Estimated by a model fitted to DFT

[estimated r²SCAN+rVV10] I-42d MgGeAs2 (100)/P4mm BaTiO3 (110) interface: work of separation = 1.1 J/m^2
[estimated r²SCAN+rVV10] Fm-3m Co2FeAl (100)/Fd-3m Co3O4 (100) interface (remark: this method failed a lab check: work of separation): work of separation = 3.35 J/m^2